Neural-network predictions for real and hypothetical materials

With ML-r2SCAN+rVV10, we obtain for Te₃H₂₀Se₁₀I₄O (P2₁) a heat of formation of -0.18 eV per atom.